{"formula": "amorphous silicon indium zinc oxide (In/(Si+In+Zn) = 0.31, Zn/(Si+In+Zn) = 0.25)", "xc": "ML-r2SCAN+rVV10", "remark": "a learned potential made the glass", "formation energy [eV/atom]": -2.3}
{"formula": "amorphous S55Bi38Zr7 oxide", "xc": "ML-r2SCAN+rVV10", "remark": "a learned potential made the glass", "formation energy [eV/atom]": -1.8}
{"formula": "amorphous Al43Mg36Si13B8 oxide", "xc": "ML-r2SCAN+rVV10", "remark": "a learned potential made the glass", "formation energy [eV/atom]": -3.0}
{"formula": "amorphous Co31B28Ta16Zr25", "xc": "ML-r²SCAN", "remark": "a learned potential made the glass", "formation energy [eV/atom]": -0.2}
{"formula": "silicon-hydrogen glass (48 at.% Si and 52 at.% H, ρ = 1.760 g/cm³)", "xc": "ML-r2SCAN+rVV10", "remark": "a learned potential made the glass", "formation energy [eV/atom]": 0.2}
{"formula": "amorphous Al55Ba36S9 oxide", "xc": "ML-r2SCAN+rVV10", "remark": "a learned potential made the glass", "formation energy [eV/atom]": -3.2}
{"formula": "amorphous Nb72Ge28 oxide", "xc": "ML-r2SCAN+rVV10", "remark": "a learned potential made the glass", "formation energy [eV/atom]": -2.6}
{"formula": "amorphous Zn52Fe48 oxide", "xc": "ML-r2SCAN+rVV10", "remark": "a learned potential made the glass", "formation energy [eV/atom]": -1.8}